Estimates for ideal, clean interfaces

{"compound": "IrGe₄ (101̄1) (P3₁21)/LaTe (100) (Fm3̄m)", "method": "ML-r²SCAN+rVV10", "work of separation [J/m²]": 1.57}